{"formula": "orthorhombic Ag2CdO(CO3)", "sg": "Pmma, orthorhombic", "xc": "ML-r²SCAN+rVV10", "remark": "without LO-TO splitting", "highest optical phonon frequency at Γ [cm-1]": 1564}
{"formula": "LaRh2B2Ge", "sg": "C2/m", "xc": "ML-r²SCAN", "remark": "without LO-TO splitting", "highest optical phonon frequency at Γ [cm-1]": 743}
{"formula": "trigonal Sc3Ta2Zr18", "sg": "P3_1, trigonal", "xc": "ML-r²SCAN", "remark": "without LO-TO splitting", "highest optical phonon frequency at Γ [cm-1]": 210}
{"formula": "orthorhombic ZnHfSnO4", "sg": "Imm2, orthorhombic", "xc": "ML-r²SCAN+U", "remark": "without LO-TO splitting", "highest optical phonon frequency at Γ [cm-1]": 697}
{"formula": "monoclinic C13H14O7", "sg": "C2/c, monoclinic", "xc": "ML-r²SCAN+U", "remark": "without LO-TO splitting", "highest optical phonon frequency at Γ [cm-1]": 3288}
{"formula": "orthorhombic RbZnScF6", "sg": "Imma, orthorhombic", "xc": "ML-r²SCAN", "remark": "without LO-TO splitting", "highest optical phonon frequency at Γ [cm-1]": 588}
{"formula": "rhombohedral MgZn2Ru2PtF18", "sg": "R-3, rhombohedral", "xc": "ML-PBEsol+U", "remark": "without LO-TO splitting", "highest optical phonon frequency at Γ [cm-1]": 652}
{"formula": "cubic In3GaP4", "sg": "P-43m, cubic", "xc": "ML-r²SCAN", "remark": "without LO-TO splitting", "highest optical phonon frequency at Γ [cm-1]": 343}
{"formula": "trigonal Y4SnTe6S", "sg": "P-3m1, trigonal", "xc": "ML-r²SCAN+rVV10", "remark": "without LO-TO splitting", "highest optical phonon frequency at Γ [cm-1]": 236}
{"formula": "triclinic Cs2KLuAs2", "sg": "P-1, triclinic", "xc": "ML-r²SCAN", "remark": "without LO-TO splitting", "highest optical phonon frequency at Γ [cm-1]": 208}
{"formula": "orthorhombic Li2Be35PdO37", "sg": "Imma, orthorhombic", "xc": "ML-r²SCAN", "remark": "without LO-TO splitting", "highest optical phonon frequency at Γ [cm-1]": 1079}
{"formula": "orthorhombic BaScAlO4", "sg": "Pnma, orthorhombic", "xc": "ML-HSE", "remark": "without LO-TO splitting", "highest optical phonon frequency at Γ [cm-1]": 829}
{"formula": "Rb2CrF5", "sg": "Immm", "xc": "ML-r²SCAN+U", "remark": "without LO-TO splitting", "highest optical phonon frequency at Γ [cm-1]": 565}
{"formula": "tetragonal Y5SnBi4", "sg": "I4/m, tetragonal", "xc": "ML-r²SCAN+rVV10", "remark": "without LO-TO splitting", "highest optical phonon frequency at Γ [cm-1]": 164}
{"formula": "tetragonal Mg3Ga6As8", "sg": "P-42m, tetragonal", "xc": "ML-r²SCAN+rVV10", "remark": "without LO-TO splitting", "highest optical phonon frequency at Γ [cm-1]": 329}
{"formula": "tetragonal tricopper silicide", "sg": "I4/mmm, tetragonal", "xc": "ML-r²SCAN", "remark": "without LO-TO splitting", "highest optical phonon frequency at Γ [cm-1]": 284}
{"formula": "trigonal LiLuTe2", "sg": "P-3m1, trigonal", "xc": "ML-r²SCAN+rVV10", "remark": "without LO-TO splitting", "highest optical phonon frequency at Γ [cm-1]": 234}
{"formula": "monoclinic BaMgSbF7", "sg": "P2_1/c, monoclinic", "xc": "ML-r²SCAN", "remark": "without LO-TO splitting", "highest optical phonon frequency at Γ [cm-1]": 559}
{"formula": "orthorhombic Y2Ni2Ga", "sg": "Immm, orthorhombic", "xc": "ML-r²SCAN", "remark": "without LO-TO splitting", "highest optical phonon frequency at Γ [cm-1]": 210}
{"formula": "tetragonal FrK2SeF5", "sg": "P4/mbm, tetragonal", "xc": "ML-r²SCAN", "remark": "without LO-TO splitting", "highest optical phonon frequency at Γ [cm-1]": 503}
{"formula": "RaSiO3", "sg": "C2/c", "xc": "ML-r²SCAN", "remark": "without LO-TO splitting", "highest optical phonon frequency at Γ [cm-1]": 1081}
{"formula": "orthorhombic NaKYb2F8", "sg": "Cmcm, orthorhombic", "xc": "ML-r²SCAN", "remark": "without LO-TO splitting", "highest optical phonon frequency at Γ [cm-1]": 485}
{"formula": "rhombohedral Ca2PI", "sg": "R-3m, rhombohedral", "xc": "ML-r²SCAN+rVV10", "remark": "without LO-TO splitting", "highest optical phonon frequency at Γ [cm-1]": 288}
{"formula": "rhombohedral Ag3CrF6", "sg": "R-3c, rhombohedral", "xc": "ML-r²SCAN+U", "remark": "without LO-TO splitting", "highest optical phonon frequency at Γ [cm-1]": 539}
{"formula": "cubic HgIn2O4", "sg": "Fd-3m, cubic", "xc": "ML-r²SCAN", "remark": "without LO-TO splitting", "highest optical phonon frequency at Γ [cm-1]": 597}
{"formula": "Ac3Ga3Al2SnO14", "sg": "P321", "xc": "ML-r²SCAN", "remark": "without LO-TO splitting", "highest optical phonon frequency at Γ [cm-1]": 830}
{"formula": "rhombohedral Cd7Sc(BO3)6", "sg": "R-3, rhombohedral", "xc": "ML-r²SCAN", "remark": "without LO-TO splitting", "highest optical phonon frequency at Γ [cm-1]": 1255}
{"formula": "Ca2FeNbO6", "sg": "P21/c", "xc": "ML-r²SCAN+U", "remark": "without LO-TO splitting", "highest optical phonon frequency at Γ [cm-1]": 796}
{"formula": "monoclinic Cu4PdO5", "sg": "P2/m, monoclinic", "xc": "ML-r²SCAN", "remark": "without LO-TO splitting", "highest optical phonon frequency at Γ [cm-1]": 627}
{"formula": "orthorhombic germanium diphosphide", "sg": "Pbam, orthorhombic", "xc": "ML-r²SCAN", "remark": "without LO-TO splitting", "highest optical phonon frequency at Γ [cm-1]": 418}
{"formula": "monoclinic ScAl7O12", "sg": "Pc, monoclinic", "xc": "ML-r²SCAN0", "remark": "without LO-TO splitting", "highest optical phonon frequency at Γ [cm-1]": 859}
{"formula": "SrSiTeO6", "sg": "P-31c", "xc": "ML-r²SCAN", "remark": "without LO-TO splitting", "highest optical phonon frequency at Γ [cm-1]": 797}